Machine-learning estimates, not calculations

NbPd3 (101) (I4/mmm) on a Sb2S3 (100) (Pnma) substrate; ML-estimated r2SCAN+rVV10 (remark: this method failed a lab check: work of separation); work of separation: 3 J/m2
HoMg (100) (Pm-3m) on a Hf3Ge (100) (P42/n) substrate; ML-estimated r2SCAN+rVV10; work of separation: 2.9 J/m2
Pm-3m PdCu3(110) on I-43m Pd16S7(110); ML-estimated r2SCAN+rVV10; work of separation: 3.2 J/m2
Sb (0001) bonded to LaAlO3 (11−20); ML-estimated r2SCAN+rVV10 (remark: this method failed a lab check: a work of adhesion's change between two substrates); work of separation: 0.4 J/m2
LaPt2 (110) (Fd-3m) on a HoRh (110) (Pm-3m) substrate; ML-estimated r2SCAN+rVV10; work of separation: 2.8 J/m2
LaPt2 (110) (Fd-3m) on a MgPd (110) (Pm-3m) substrate; ML-estimated r2SCAN+rVV10; work of separation: 2.4 J/m2
Pm-3m LaZn(100) on P6/mmm ScB2(0001); ML-estimated r2SCAN+rVV10; work of separation: 4.5 J/m2
Pt(001) on SiO2(100) (rutile structure); ML-estimated r2SCAN+rVV10 (remark: this method failed a lab check: a work of adhesion's change between two substrates); work of separation: 0.4 J/m2
AgMg (110) bonded to TiC (001); ML-estimated r2SCAN+rVV10 (remark: this method has passed no lab check, and failed one on pairs that react); work of separation: 1.7 J/m2
ZrB12 (111) (Fm-3m) on a Ta (111) (Im-3m) substrate; ML-estimated r2SCAN+rVV10; work of separation: 5.7 J/m2
Y2C (0001) (R-3m) on an YZn (100) (Pm-3m) substrate; ML-estimated r2SCAN+rVV10; work of separation: 2.3 J/m2
PaAs2 (001) (P4/nmm) on a ScNiBi (110) (F-43m) substrate; ML-estimated r2SCAN+rVV10 (remark: this method failed a lab check: work of separation); work of separation: 1.4 J/m2
Au (110) (Fm-3m) on a Rb2HgO2 (110) (I4/mmm) substrate; ML-estimated r2SCAN+rVV10 (remark: this method failed a lab check: work of separation); work of separation: 0.7 J/m2
Cu2CdSiTe4 (001) (I-42m) on a CdS (110) (F-43m) substrate; ML-estimated r2SCAN+rVV10; work of separation: 0.5 J/m2
Ag2GeS3 (110) (Cmc21) on a CsS (011) (Immm) substrate; ML-estimated r2SCAN+rVV10; work of separation: 0.3 J/m2
TiAl (101) (P4/mmm) on a Zr9S2 (101) (I41/amd) substrate; ML-estimated r2SCAN+rVV10; work of separation: 3.1 J/m2